Machine-learning estimates, not calculations

| Formula | Space group | System | Functional | Remark | Result |
|---|---|---|---|---|---|
| molybdenite (MoS2) | P6_3/mmc | (Zr(Mo) + N(i)) complex | estimated HSE06 | shallow levels aren't counted | ε(0/-) − E_v 0.1 eV |
| ZnO | - | Ba–vacancy pair moving on the Zn sublattice, -2 charge state | ML-predicted HSE06 | - | migration barrier 1.6 eV |
| beta-Ga2O3 | - | (Cl(O) + Li(Ga)) complex | ML-HSE06 | shallow levels aren't counted | ε(0/-) − E_v 1.33 eV |
| bixbyite In2O3 | Ia-3 | Ta on In's site next to Ta on In's site | ML-estimated HSE06 | - | E_b for (Ta(In)–Ta(In))⁴⁺ from Ta(In)²⁺ + Ta(In)²⁺ (positive = bound) -1.13 eV |
| diamond (C) | - | (Nb(C) + Sc(C)) complex | ML-estimated HSE06 | - | E_b for neutral pair from neutral constituents (positive = bound) 4.22 eV |
| monoclinic HfO2 | - | (I(O) + S(O)) complex | ML-estimated HSE06 | shallow levels aren't counted | ε(+/-) − E_v 5.01 eV |
| InGaZnO4 | P2/m | (Al(Zn) + Re(Ga)) complex, an ordered alloy | surrogate HSE06 | - | E_b for (Al(Zn)–Re(Ga))³⁺ from Al(Zn)⁺ + Re(Ga)²⁺ (positive = bound) -0.6 eV |
| alpha-quartz SiO2 | P3_221 | (F(i) + Li(i)) complex | surrogate HSE06 | shallow levels aren't counted | E_c − ε(0/2-) 0.17 eV |
| A-La2O3 | - | (Ca(La) + Si(La)) complex | ML-HSE06 | shallow levels aren't counted | ε(+/0) − E_v 0.76 eV |
| tetragonal SnO | - | (As(O) + N(i)) complex | surrogate HSE06 | - | E_b for (As(O)–N(i))⁺ from As(O)⁻ + N(i)⁺ + h⁺ (positive = bound) 0.64 eV |
| 4H-SiC | P6_3mc | (Ge(Si) + O(Si)) complex | ML-estimated HSE06 | - | E_b for neutral pair from neutral constituents (positive = bound) 0.24 eV |
| BN | F-43m | Sc on B's site next to a vacancy of N | ML-HSE06 | - | E_b for neutral pair from neutral constituents (positive = bound) 3.11 eV |
| HfZrO4 | Pc | Na on Zr's site next to interstitial K, an ordered alloy | estimated HSE06 | - | E_b for n-type limit, E_F = E_c (positive = bound) 0.62 eV |
| ZnSe | - | (Cl(i) + Cu(i)) complex | ML-estimated HSE06 | shallow levels aren't counted | ε(+/0) − E_v 0.38 eV |
| zinc-blende InP | F-43m | Re on In's site next to Sn on In's site | surrogate HSE06 | - | E_b for (Re(In)–Sn(In))³⁺ from Re(In)²⁺ + Sn(In)⁺ (positive = bound) -0.55 eV |
| β-Si3N4 | - | substitutional Ge on the Si site complexed with interstitial vanadium | ML-estimated HSE06 | - | E_b for (Ge(Si)–vanadium(i))³⁻ from Ge(Si)²⁻ + vanadium(i)⁻ (positive = bound) 0.29 eV |
| AlN | - | (As(Al) + Re(Al)) complex | ML-HSE06 | - | E_b for (As(Al)–Re(Al))²⁺ from As(Al)⁺ + Re(Al)⁺ (positive = bound) 0.26 eV |
| 2H-WS2 | P63/mmc | Be on W's site next to interstitial H | surrogate HSE06 | shallow levels aren't counted | ε(-/2-) − E_v 1.05 eV |
| GaAs | - | (Mg(Ga) + Sr(Ga)) complex | ML-estimated HSE06 | - | E_b for (Mg(Ga)–Sr(Ga))²⁻ from Mg(Ga)⁻ + Sr(Ga)⁻ (positive = bound) -0.26 eV |
| diamond cubic Si | Fd-3m | P on Si's site next to interstitial Li | surrogate HSE06 | - | E_b for (P(Si)–Li(i))⁰ from P(Si)⁺ + Li(i)⁺ + 2 e⁻ (positive = bound) -0.01 eV |
| TiO2 | P42/mnm | Ge migration by the interstitial mechanism, rutile, charge +2 | ML-HSE06 | - | migration barrier 1.12 eV |
| α-quartz GeO2 | P3121 | Sn on Ge's site next to Zr on Ge's site | ML-predicted HSE06 | - | E_b for neutral pair from neutral constituents (positive = bound) -0.07 eV |
| GaP | - | (Be(Ga) + Mo(Ga)) complex | ML-estimated HSE06 | shallow levels aren't counted | E_c − ε(-/2-) 0.12 eV |
| ZnS | F-43m | Ta diffusing interstitially, zinc-blende, +3 charge state | estimated r2SCAN | - | migration barrier 1.38 eV |